Surrogate-model predictions

| Compound | Method | Remark | Work of separation W_sep [J/m^2] |
|---|---|---|---|
| PtSi(011) [Pnma]/ZrC(100) [Fm-3m] | ML-r²SCAN+rVV10 | - | 2.6 |
| Y₅Si₃(0001) [P6₃/mcm]/SrMg₂Bi₂(0001) [P-3m1] | ML-r²SCAN+rVV10 | this method failed a lab check: work of separation | 2.2 |
| ZrIr₃(110) [Pm-3m]/Zr₅Ge₃(10-10) [P6₃/mcm] | ML-r²SCAN+rVV10 | - | 5.4 |
| Fm-3m AcH2(110) on P63/mmc TaS2(0001) | ML-r²SCAN+rVV10 | - | 2 |
| Cu3Au(111) on CoSi2(111) (fluorite structure) | ML-r²SCAN+rVV10 | this method has passed no lab check, and failed one on pairs that react | 2.8 |
| MoO₂(001) [P4₂/mnm]/Ta₂Se(001) [P4/nmm] | ML-r²SCAN+rVV10 | - | 1.1 |
| TmMg(110) [Pm-3m]/Ti₆Ge₅(110) [Ibam] | ML-r²SCAN+rVV10 | - | 2.8 |
| BaNbO₃(100) [Pm-3m]/ZnAl₂Te₄(100) [I-4] | ML-r²SCAN+rVV10 | this method failed a lab check: work of separation | 0.7 |
| YP(100) [Fm-3m]/Hf₂Si(001) [I4/mcm] | ML-r²SCAN+rVV10 | - | 2.6 |
| NbIr₃(100) [Pm-3m]/Ba₄Sb₂O(001) [I4/mmm] | ML-r²SCAN+rVV10 | this method failed a lab check: work of separation | 2 |
| Ce(111) on B-ended ZrB2(0001) (aluminium diboride structure) | ML-r²SCAN+rVV10 | this method has passed no lab check, and failed one on pairs that react | 5.7 |
| Pm-3m TiTc(110) on P63/mmc WSe2(0001) | ML-r²SCAN+rVV10 | this method failed a lab check: work of separation | 1.2 |
| LiPb(11-20) [R-3m]/MgI₂(0001) [P-3m1] | ML-r²SCAN+rVV10 | this method failed a lab check: work of separation | 0.2 |
| Co(0001) on GaN(10−10) (wurtzite structure) | ML-r²SCAN+rVV10 | this method failed its lab check | 2.4 |
| P6/mmm YB2(10-11) on Pm-3m LuMg(110) | ML-r²SCAN+rVV10 | - | 2.2 |
| Fm-3m LiCl(100) on P4/nmm Ba2OTe(001) | ML-r²SCAN+rVV10 | - | 0.3 |
| Pbam Ca2SnO4(101) on P213 RuSi(110) | ML-r²SCAN+rVV10 | - | 1.7 |
| VN(100) [Fm-3m]/NbIr₃(100) [Pm-3m] | ML-r²SCAN+rVV10 | - | 3.2 |
| Cmce CoGe2(110) on Fm-3m Ag(110) | ML-r²SCAN+rVV10 | - | 2.1 |
| Pnma GdAlO3(001) on Fd-3m C(100) | ML-r²SCAN+rVV10 | - | 2.5 |
| Co₂Si(100) [Pnma]/GeSe(100) [Pnma] | ML-r²SCAN+rVV10 | this method failed a lab check: work of separation | 2.6 |
| NbP(001) [I4₁md]/HgF₂(111) [Fm-3m] | ML-r²SCAN+rVV10 | this method failed a lab check: work of separation | 4 |
| Ga(100) [Cmce]/NbB(111) [Cmcm] | ML-r²SCAN+rVV10 | - | 2.9 |
| Nb₅B₆(010) [Cmmm]/MgAu(110) [Pm-3m] | ML-r²SCAN+rVV10 | - | 3 |
| SiO₂(001) [I-42d]/PtS(001) [P4₂/mmc] | ML-r²SCAN+rVV10 | - | 1.2 |
| RbSmS₂(0001) [R-3m]/SrMg₂N₂(0001) [P-3m1] | ML-r²SCAN+rVV10 | - | 0.2 |
| TiAl₃(101) [I4/mmm]/WC(11-20) [P-6m2] | ML-r²SCAN+rVV10 | - | 4.2 |
| Sc₃InN(100) [Pm-3m]/NaCl(100) [Fm-3m] | ML-r²SCAN+rVV10 | this method failed a lab check: work of separation | 0.4 |
| ScTe(10-10) [P6₃/mmc]/RuB₂(100) [Pmmn] | ML-r²SCAN+rVV10 | - | 1.1 |
| P4/mmm TiAlN2(001) [rock salt (100)] on P-3m1 MgAl2C2(0001) | ML-r²SCAN+rVV10 | this method failed a lab check: work of separation | 1.8 |
| Zn(0001) [P6₃/mmc]/K₂PdCl₄(001) [P4/mmm] | ML-r²SCAN+rVV10 | this method failed a lab check: work of separation | 0.3 |
| P41212 SiO2(100) on P21/m TiS3(10-1) | ML-r²SCAN+rVV10 | - | 1.3 |